Estimated by a model fitted to DFT

crystal & functional & remark & ideal work of separation (W$_{sep}$) [J/m²] \\
\hline
Mg$_3$NF$_3$(100)/tetragonal PbTiO$_3$(210) & ML-r2SCAN+rVV10 & - & 1.61 \\
Fm-3m PbSe(111) on F-43m AlSb(111)B & ML-r2SCAN+rVV10 & - & 1.03 \\
Pm-3m TbHg(110) on Pna21 CdP2(110) & ML-r2SCAN+rVV10 & this method failed a lab check: work of separation & 1.73 \\
TaAs$_2$(20$\bar{1}$)/NiSi$_2$(111) & ML-r2SCAN+rVV10 & - & 1.71 \\
Ti$_8$C$_5$(01$\bar{1}$5)/Rb$_2$PtS$_2$(011) & ML-r2SCAN+rVV10 & this method failed a lab check: work of separation & 1.14 \\
Ni$_3$C(01$\bar{1}$2)/Ni$_2$In$_3$(01$\bar{1}$1) & ML-r2SCAN+rVV10 & - & 3.11 \\
R-3m Bi(0001) on Fm-3m Be2C(111) & ML-r2SCAN+rVV10 & this method failed a lab check: work of separation & 0.39 \\
P63/mmc Zr(10-10) on P63/mmc Tc(10-11) & ML-r2SCAN+rVV10 & - & 4.94 \\